# Surrogate-model predictions for materials that may not exist (not first-principles results)

Formula; Method; Remark; Work of separation (WoS) [J m⁻²]
Ni(111) bonded to Zr-terminated ZrB2(0001); ML-r2SCAN+rVV10; this method failed a lab check; 5.07
Nb(110) on RuB2(210) (ruthenium diboride structure); ML-r2SCAN+rVV10; this method failed a lab check; 4.57
Pd(001) bonded to Ta2O5(100); ML-r2SCAN+rVV10; this method failed a lab check; 1.17
Ir(111) bonded to Ta-terminated Ta2N(10−11); ML-r2SCAN+rVV10; this method failed a lab check; 5.80
Sr(111) on TaC(001) (rock salt structure); ML-r2SCAN+rVV10; this method failed a lab check; 1.44
Ir(001) on Ta2C(01−11) (anti-CdI2 structure); ML-r2SCAN+rVV10; this method failed a lab check; 5.43
Pb(111) bonded to LaScO3(001); ML-r2SCAN+rVV10; this method failed a lab check; 0.58
Cd(0001) bonded to W2C(111); ML-r2SCAN+rVV10; this method failed a lab check; 2.19
Bi(0001) bonded to Sr-terminated SrHfO3(010); ML-r2SCAN+rVV10; this method failed a lab check; 0.36
RuAl(110) bonded to Mg-terminated KMgF3(001); ML-r2SCAN+rVV10; this method failed a lab check; 0.54
Rh(001) on N-ended TaN(11−21) (ε-TaN structure); ML-r2SCAN+rVV10; this method failed a lab check; 3.86
Y(0001) bonded to V-terminated V3Si(111); ML-r2SCAN+rVV10; this method failed a lab check; 3.07
Os(0001) bonded to WC-terminated W2C(110); ML-r2SCAN+rVV10; this method failed a lab check; 5.03
Al(111) bonded to Y2SiO5(−111); ML-r2SCAN+rVV10; this method failed a lab check; 1.02
Ni(111) bonded to zinc blende-type SiC(110); ML-r2SCAN+rVV10; this method failed a lab check; 3.73
Ce(001) bonded to SrO(110); ML-r2SCAN+rVV10; this method failed a lab check; 1.66
Pb(111) bonded to Pd2Si(0001); ML-r2SCAN+rVV10; this method failed a lab check; 1.73
Rh(111) bonded to N-terminated Ta2N(0001); ML-r2SCAN+rVV10; this method failed a lab check; 2.75
Ir(001) on Hf-ended HfB2(0001) (aluminium diboride structure); ML-r2SCAN+rVV10; this method failed a lab check; 6.57
Os(0001) bonded to Y2Si2O7(110); ML-r2SCAN+rVV10; this method failed a lab check; 1.19
Ni(001) on BaWO4(101) (scheelite structure); ML-r2SCAN+rVV10; this method failed a lab check; 0.76
Ce(001) bonded to LaAlO3(10−14); ML-r2SCAN+rVV10; this method failed a lab check; 1.68
Mo(110) bonded to Li2CO3(001); ML-r2SCAN+rVV10; this method failed a lab check; 0.49
Cu(111) bonded to WSi-terminated W5Si3(110); ML-r2SCAN+rVV10; this method failed a lab check; 3.82